Estimated by a model fitted to DFT

[estimated r2SCAN+rVV10] Fm-3m ScSe(100) on Pm-3m SrTiO3(100) (remark: this method failed a lab check: work of separation): work of separation = 2 J/m²
[estimated r2SCAN+rVV10] cubic CeO2 (110)/monoclinic In6S7 (101) interface: work of separation = 0.6 J/m²
[estimated r2SCAN+rVV10] rhombohedral Ni3Se2 (01-12)/rhombohedral RbErO2 (0001) interface (remark: this method failed a lab check: work of separation): work of separation = 0.5 J/m²
[estimated r2SCAN+rVV10] K(110) on VB(111) (CrB structure) (remark: this method has passed no lab check, and failed one on pairs that react): work of separation = 1.1 J/m²
[estimated r2SCAN+rVV10] tetragonal FePd (101)/orthorhombic InVO4 (010) interface (remark: this method failed a lab check: work of separation): work of separation = 1.5 J/m²
[estimated r2SCAN+rVV10] Pm-3m YPt3(111) on R-3 CaPdF6(11-20) (remark: this method failed a lab check: work of separation): work of separation = 2.7 J/m²
[estimated r2SCAN+rVV10] hexagonal Ti3Se4 (10-10)/cubic RbI (110) interface (remark: this method failed a lab check: work of separation): work of separation = 0.4 J/m²
[estimated r2SCAN+rVV10] rhombohedral NiS (10-11)/hexagonal WC (10-10) interface: work of separation = 2.3 J/m²
[estimated r2SCAN+rVV10] orthorhombic Ru2Si (010)/α-V2C (110) interface: work of separation = 5.1 J/m²
[estimated r2SCAN+rVV10] rhombohedral Ba3Nb2O8 (01-12)/spinel Mg2GeO4 (110) interface: work of separation = 2 J/m²
[estimated r2SCAN+rVV10] Pm-3m YB6(110) on Pm-3m FeNi3(110): work of separation = 3.9 J/m²
[estimated r2SCAN+rVV10] La (001) on top of PtSi (111) (remark: this method has passed no lab check, and failed one on pairs that react): work of separation = 3.1 J/m²
[estimated r2SCAN+rVV10] I4/mmm Pt2Si(112) on P6/mmm LaCu2(10-10): work of separation = 3.1 J/m²
[estimated r2SCAN+rVV10] P42/mnm SnO2(100) on Fddd RuGa2(111): work of separation = 1.5 J/m²
[estimated r2SCAN+rVV10] perovskite NdScO3 (001)/mullite-type Bi2Al4O9 (100) interface: work of separation = 0.7 J/m²
[estimated r2SCAN+rVV10] cubic RhSi (110)/rutile IrO2 (100) interface: work of separation = 3.1 J/m²
[estimated r2SCAN+rVV10] cubic RuAl (111)/hexagonal YGa2 (10-11) interface: work of separation = 3.8 J/m²
[estimated r2SCAN+rVV10] Pm-3m ScPt3(111) on Pm-3m Fe4N(111): work of separation = 4.5 J/m²
[estimated r2SCAN+rVV10] Pt3Sn (111) on top of LiF (110) (remark: this method failed a lab check: a work of adhesion's change between two substrates): work of separation = 0.6 J/m²
[estimated r2SCAN+rVV10] Ce (111) on top of rock salt-structured TaN (110) (remark: this method has passed no lab check, and failed one on pairs that react): work of separation = 3.9 J/m²
[estimated r2SCAN+rVV10] Cmcm LaRh(010) on Imm2 Cu2SnTe3(010): work of separation = 1.7 J/m²
[estimated r2SCAN+rVV10] antifluorite Ir2P (110)/cubic ScNiBi (110) interface (remark: this method failed a lab check: work of separation): work of separation = 2.7 J/m²
[estimated r2SCAN+rVV10] L12 CuAu3 (110)/orthorhombic LaScO3 (100) interface (remark: this method failed a lab check: work of separation): work of separation = 1.5 J/m²
[estimated r2SCAN+rVV10] α-Mg3Sb2 (0001)/orthorhombic PbBr2 (001) interface: work of separation = 0.6 J/m²
[estimated r2SCAN+rVV10] tetragonal NbAs (103)/orthorhombic V6Si5 (010) interface: work of separation = 2.8 J/m²
[estimated r2SCAN+rVV10] GaSe (0001) (P6_3/mmc)/tetragonal BiOCl (001) interface: work of separation = 0.2 J/m²
[estimated r2SCAN+rVV10] hexagonal LiPd (10-11)/orthorhombic MgSiN2 (010) interface (remark: this method failed a lab check: work of separation): work of separation = 1.7 J/m²
[estimated r2SCAN+rVV10] rock-salt HoS (100)/fcc Pd (100) interface: work of separation = 2.9 J/m²
[estimated r2SCAN+rVV10] tetragonal CuAl2 (110)/monoclinic AsS2 (100) interface (remark: this method failed a lab check: work of separation): work of separation = 1.3 J/m²
[estimated r2SCAN+rVV10] hexagonal Hf (0001)/cubic HfW2 (111) interface: work of separation = 6.4 J/m²
[estimated r2SCAN+rVV10] hexagonal Pt2Si3 (0001)/orthorhombic ZrPtGe (001) interface: work of separation = 3.3 J/m²
[estimated r2SCAN+rVV10] monoclinic TaSb2 (001)/CsCl-type TbZn (100) interface: work of separation = 3.1 J/m²